These calculated values have been blurred a little, so none is exact.

If you need the binding energy of the complex (positive = bound) for (B_C-Sc_Si)[3+] formed from B_C[+] + Sc_Si[0] + 2 h⁺ for silicon-site scandium neighboring carbon-site boron in 4H-SiC (remark: B_C–Sc_Si(+3) can rearrange into a lower defect; B_C–Sc_Si(+3) has rearranged away from the named sites; B_C–Sc_Si can rearrange into a lower defect), approximate HSE06 gives about 1.88 eV.
In the case of the hydrogen interstitial neighboring a nitrogen vacancy in β-Si3N4, the metastable transition level ε(-/2-) measured from the VBM from approximate r2SCAN is 3.01 eV.
In the case of interstitial H at the In0.5Ga0.5P/GaAs(001) interface (1.56×10¹⁴ per cm²), the E_rel of the interface interstitial vs. the main interface site from approximate HSE06 is about -0.03 eV.
For Ga on Hf's site next to Mg on Hf's site in HfZrO4 (Pc, an ordered alloy), the approximate HSE06 metastable transition level ε(2-/3-) measured down from the CBM is about 4.7 eV.
For the energy change on moving the impurity from the interior of GaAs to the interior of In0.5Ga0.5P for Si substituting for Ga or In at the In0.5Ga0.5P/GaAs(001) interface (1.56×10¹⁴ per cm²), the approximate r2SCAN value is -0.32 eV.
